ML estimates.

Crystal & Space group & System & Theory & Remark & Result \\
\hline
Ag2HgSnSe3S & Pmn21 & - & ML-HSE06 & - & formation energy -0.3 eV per atom \\
Te & R-3m & Co at infinite dilution & ML-r2SCAN+rVV10 & - & solution energy referenced to the solute's elemental chemical potential 0.2 eV \\
LuTa2NbO6 & Cmcm & temperature: 300 & ML-r²SCAN & - & directionally averaged lattice thermal conductivity κ_l at room temperature for a monoisotopic composition (Peierls–Boltzmann equation, r2SCAN) 24 W/(m·K) \\
ferroelectric orthorhombic HfO2(110) with a cubic V3Sb(100) overlayer & - & - & ML-r2SCAN+rVV10 with HSE06 band edges & this method failed a lab check & electron barrier height 1.8 eV \\
CaRh2O4 & Pmmn & - & ML-r²SCAN & - & CBM effective mass 1.2 m₀ \\
ZnFe6IrPd4 & Cm & - & ML-r²SCAN & - & bare plasma frequency ω_pl 4.6 eV \\
InSb4Te7(0001) & P-3m1 & - & an ML model of the study of adsorption in HSE06 (starting from r2SCAN+rVV10's structures) & - & E_ads of CO (HSE06) 0.0 eV \\
ScWO4 & Cmmm & - & ML-r2SCAN+U & - & formation energy -2.9 eV per atom \\
Ta2C on Si(111), with segregated Zn & - & - & ML-r2SCAN with HSE06 band edges & this method failed a lab check & electron barrier height 0.5 eV \\
monolayer WSi2N4 on RuO2(110) & - & - & ML-r2SCAN+rVV10 & - & unrelaxed work of separation W_sep 0.4 J m-2 \\
melt-quenched amorphous 66Al2O3-29Nb2O5-5La2O3 (mol%) & - & - & ML-r2SCAN+rVV10 & a learned potential made the glass & tensile modulus 124 GPa \\
Dy4CoCd & F-43m & - & ML-r²SCAN & 4f levels left out & estimated band gap 0.0 eV \\
LiAlO2 & R-3m & iron on the lithium site & ML-r2SCAN with HSE06 band edges & further charges may be stable & (0/1−) CTL above the VBM 6.9 eV \\
interface of KTa0.5Nb0.5O3 with Sr0.5Ca0.5ZrO3, coherently strained to (001)-oriented BiSc0.5In0.5O3 & - & - & an ML model of a dielectric-dependent hybrid + SOC & this method failed a lab check & band offset VBM(KTa0.5Nb0.5O3) − VBM(Sr0.5Ca0.5ZrO3) 0.6 eV \\
Cr4Sn2Se5O5 & P21/c & - & ML-r2SCAN and r2SCAN+rVV10 & - & static k value 14 \\
ScZrIn2 & Pmmm & indium–zirconium anti-site defect pair, charge: 0 & ML-r²SCAN & - & close anti-site pair energy 1.2 eV \\